Rough figures, taken from calculations and perturbed at random.

As for HfZrO4(001) (P-1) [baddeleyite (001)]/GeSe(001) (Pnma), the valence offset (film less substrate) with approximate r2SCAN+rVV10 with HSE06 band edges comes out at about -2.97 eV.
With exchange and correlation described by approximate r2SCAN+rVV10 with HSE06 band edges, the valence offset (film less substrate) for P-4m2 InGaAs2(001) [zincblende (100)] on Pbam PbZrO3(001) is about 1.17 eV.
In approximate r2SCAN+rVV10 with HSE06 band edges, the valence offset (film less substrate) associated with LaRhO3(100) (Pnma)/Bi2SiO5(110) (Cmc2_1) is about 1.7 eV.
For AgLaOS(001) (P4/nmm)/InGaN2(100) (Pmc2_1) [wurtzite (11-20)], the approximate r2SCAN+rVV10 with HSE06 band edges valence offset (film less substrate) is -0.31 eV.
The value we adopt for the approximate r2SCAN+rVV10 with HSE06 band edges valence offset (film less substrate) of NaRhO2(0001) (R-3m)/TlF(001) (Pbcm) is 1.5 eV.
Modelling P63mc BeO(11-20) on P-62m CaAgP(10-10) with approximate r2SCAN+rVV10 with HSE06 band edges, one finds that the valence offset (film less substrate) is about -5.12 eV.
For reference, the approximate r2SCAN+rVV10 with HSE06 band edges valence offset (film less substrate) for 6H SiC(10-10)/CaSc2O4(101) (Pnma) is about 2.29 eV.
Density functional theory with approximate r2SCAN+rVV10 with HSE06 band edges puts the valence offset (film less substrate) for LaCuO2(11-20) (R-3m)/CdS(10-10) (P6_3mc) at about -0.43 eV.
The predicted valence offset (film less substrate) for Sr2GeSe4(100) (Ama2)/ScPtSb(110) (F-43m), using approximate r2SCAN+rVV10 with HSE06 band edges, is about -2.0 eV.
The approximate r2SCAN+rVV10 with HSE06 band edges prediction for the valence offset (film less substrate) of Lu2WO6(100) (P2/c)/BeSe(110) (F-43m) is about -2.89 eV.
